Surrogate-model predictions

Formula	Method	Remark	Work of separation [J/m²]
ruthenium(101̄0)/magnesium(101̄0) junction	ML-predicted r2SCAN+rVV10	-	3.41
rubidium hydride (110)/aluminum antimonide (100) junction	ML-predicted r2SCAN+rVV10	-	1.19
Cmcm TiSi2(010) on P212121 ZnO2H2(001)	ML-predicted r2SCAN+rVV10	this method failed a lab check: work of separation	1.91
magnesium iodide (011̄1)/SrZn₂P₂(101̄1) junction	ML-predicted r2SCAN+rVV10	-	0.55
tantalum nitride (112̄0) [P6̄2m]/Co₂MnGe(100) junction	ML-predicted r2SCAN+rVV10	-	3.16
iridium(111)/tetrapalladium sulfide (100) junction	ML-predicted r2SCAN+rVV10	-	3.75
P4/mbm Nb3Si2(110) on P-4m2 AlInAs2(100) [zincblende (110)]	ML-predicted r2SCAN+rVV10	this method failed a lab check: work of separation	2.48
MnIr(112)/Li₂CeP₂(101̄1) junction	ML-predicted r2SCAN+rVV10	this method failed a lab check: work of separation	2.29
ytterbium(111)/tantalum iridium telluride (001) junction	ML-predicted r2SCAN+rVV10	-	1.46
vanadium monoboride (010)/indium monotelluride (111) junction	ML-predicted r2SCAN+rVV10	-	2.48
Im-3m Mo(110) on P63/mmc PtSb(10-10)	ML-predicted r2SCAN+rVV10	-	2.8
platinum manganese (110)/KLaTe₂(011̄2) junction	ML-predicted r2SCAN+rVV10	this method failed a lab check: work of separation	1.28
scandium monosilicide (010)/VIr₃(100) junction	ML-predicted r2SCAN+rVV10	-	4.78
AlB2-type yttrium disilicide (101̄0)/titanium aluminide (101) junction	ML-predicted r2SCAN+rVV10	-	2.6
aluminum fluoride (0001)/KNdTe₂(0001) junction	ML-predicted r2SCAN+rVV10	-	0.63
Ni₃Sn₄(201̄)/titanium(101̄0) junction	ML-predicted r2SCAN+rVV10	-	3.52
zirconium dihydride (101)/Gd₃GaO₆(110) junction	ML-predicted r2SCAN+rVV10	this method failed a lab check: work of separation	1.16
Tl(0001) on Ta-ended TaB2(0001) (aluminium diboride structure)	ML-predicted r2SCAN+rVV10	this method has passed no lab check, and failed one on pairs that react	2.25
Zr₂InN(0001)/RbLuO₂(0001) junction	ML-predicted r2SCAN+rVV10	this method failed a lab check: work of separation	0.61
dititanium oxide (101̄0)/bcc tungsten(110) junction	ML-predicted r2SCAN+rVV10	-	5.32
iron platinum (001)/ruthenium diarsenide (101) junction	ML-predicted r2SCAN+rVV10	this method failed a lab check: work of separation	3.45
LaRh(010)/Bi₂TeO₅(100) junction	ML-predicted r2SCAN+rVV10	this method failed a lab check: work of separation	1.02
tantalum nitride (112̄0) [P6̄2m]/calcium(110) junction	ML-predicted r2SCAN+rVV10	-	2.06
Ir₂Si(100)/PrPt₂(100) junction	ML-predicted r2SCAN+rVV10	-	4.18